1. a-Sn-In-P-O (cation ratio Sn:In:P = 55:39:6): ML-r2SCAN+rVV10 (remark: a learned potential made the glass) formation energy -1.8 eV/atom
2. cobalt-tungsten-boron amorphous alloy (74 at.% Co, 6 at.% W and 20 at.% B): ML-r2SCAN meta-GGA (remark: a learned potential made the glass) formation energy 0.1 eV/atom
3. a-Si-Mg-Ti-O (cation ratio Si:Mg:Ti = 59:34:7): ML-r2SCAN+rVV10 (remark: a learned potential made the glass) formation energy -3.0 eV/atom
4. amorphous silicon-sulfur (32 at.% Si and 68 at.% S): ML-r2SCAN+rVV10 (remark: a learned potential made the glass) formation energy -0.5 eV/atom
5. amorphous Zn69Sn24Ga7 oxide: ML-r2SCAN+rVV10 (remark: a learned potential made the glass) formation energy -1.7 eV/atom
6. a-W-Ba-O (cation ratio W:Ba = 70:30): ML-r2SCAN+rVV10 (remark: a learned potential made the glass) formation energy -2.6 eV/atom
7. amorphous Zn94Ga6 oxide: ML-r2SCAN+rVV10 (remark: a learned potential made the glass) formation energy -1.6 eV/atom
8. amorphous As70Nb30 oxide: ML-r2SCAN+rVV10 (remark: a learned potential made the glass) formation energy -1.9 eV/atom
9. a-Si$_{0.826}$C$_{0.174}$:H (8 at.% H, 2.149 g/cc): ML-r2SCAN+rVV10 (remark: a learned potential made the glass) formation energy 0.3 eV/atom
10. a-Al-B-Si-O (cation ratio Al:B:Si = 66:30:4): ML-r2SCAN+rVV10 (remark: a learned potential made the glass) formation energy -3.0 eV/atom
11. a-B$_{25.6}$Y$_{15}$O$_{56.4}$N$_{3}$: ML-r2SCAN+rVV10 (remark: a learned potential made the glass) formation energy -3.0 eV/atom
12. a-Si$_{28.4}$Al$_{10.5}$O$_{37.8}$N$_{23.2}$: ML-r2SCAN+rVV10 (remark: a learned potential made the glass) formation energy -2.2 eV/atom
13. amorphous Mo71Nb27La2 oxide: ML-r2SCAN+rVV10 (remark: a learned potential made the glass) formation energy -2.4 eV/atom
14. amorphous Zr68Mo28Si4 oxide: ML-r2SCAN+rVV10 (remark: a learned potential made the glass) formation energy -3.2 eV/atom
15. amorphous Si92B4P4 oxynitride with 79% N: ML-r2SCAN+rVV10 (remark: a learned potential made the glass) formation energy -1.4 eV/atom
16. a-Si$_{0.779}$N$_{0.221}$:H (32 at.% H, 2.274 g/cc): ML-r2SCAN+rVV10 (remark: a learned potential made the glass) formation energy -0.1 eV/atom
17. amorphous germanium-arsenic-selenium (31 at.% Ge, 28 at.% As and 41 at.% Se): ML-r2SCAN+rVV10 (remark: a learned potential made the glass) formation energy -0.1 eV/atom
18. a-B-Te-O (cation ratio B:Te = 60:40): ML-r2SCAN+rVV10 (remark: a learned potential made the glass) formation energy -1.8 eV/atom
19. amorphous Ga12Ag7Se81: ML-r2SCAN+rVV10 (remark: a learned potential made the glass) formation energy -0.1 eV/atom
20. amorphous lanthanum-antimony-sulfur (36 at.% La, 25 at.% Sb and 39 at.% S): ML-r2SCAN+rVV10 (remark: a learned potential made the glass) formation energy -1.5 eV/atom
21. amorphous manganese-zirconium-boron (34 at.% Mn, 11 at.% Zr and 55 at.% B): ML-r2SCAN meta-GGA (remark: a learned potential made the glass) formation energy -0.2 eV/atom
22. amorphous K31Te59Se10: ML-r2SCAN+rVV10 (remark: a learned potential made the glass) formation energy -0.4 eV/atom
23. a-Si-Al-B-O (cation ratio Si:Al:B = 70:18:12): ML-r2SCAN+rVV10 (remark: a learned potential made the glass) formation energy -2.9 eV/atom
24. a-Hf$_{35.2}$Lu$_{2.3}$Al$_{1.6}$O$_{30.5}$N$_{30.5}$: ML-r2SCAN+rVV10 (remark: a learned potential made the glass) formation energy -2.7 eV/atom